Formula	Symmetry	System	Functional	Antisite pair formation energy (nearby sites) [eV]
InMoO4	Cmmm	In–Mo antisite pair, charge: 0	ML-r²SCAN+U	1.0
PuRh2Si2	I4/mmm	Rh–Si antisite pair, charge: 0	ML-DFT-r2SCAN	2.5
NiTiF6	R-3	Ni–Ti antisite pair, charge: 0	ML-DFT-r2SCAN	2.0
HfCrSi	P4/nmm	Si–Cr antisite pair, charge: 0	ML-DFT-r2SCAN	2.7
RbSc3O5	C2/m	Sc–Rb antisite pair, charge: 0	ML-DFT-r2SCAN	4.1
ordered MgTe0.25S0.75	Pm-3m	Mg–S antisite pair, charge: 0	ML-DFT-r2SCAN	6.4
LaNb5Si3Ru	Pm	Si–Nb antisite pair, charge: 0	ML-DFT-r2SCAN	2.3
VGe2As2Pt	Cc	Ge–V antisite pair, charge: 0	ML-DFT-r2SCAN	2.0